Sc5HgO9 in C2/c, #15 was studied in ML-DFT-r2SCAN, where its bulk modulus K equals 157 GPa. Within ML-r²SCAN+U, YBaF5 in C2/c is found to have a bulk modulus K of 80 GPa. MgBe2(VO4)2 in P-3c1, #165 was studied in ML-DFT-r2SCAN, where its bulk modulus K equals 119 GPa. Within ML-r²SCAN+rVV10, TlCl in P213, #198 is found to have a bulk modulus K of 22.1 GPa. Sr2Ca6ScO9 in C2/m, #12 was studied in ML-r²SCAN+U, where its bulk modulus K equals 116 GPa. Within ML-DFT-r2SCAN, CuTi3S6 in R3m, #160 is found to have a bulk modulus K of 71 GPa. Ni5Rh3 in I-4m2, #119 was studied in ML-DFT-r2SCAN, where its bulk modulus K equals 224 GPa. Ti2TaSi2 in P4/mbm, #127 was studied in ML-DFT-r2SCAN, where its bulk modulus K equals 175 GPa.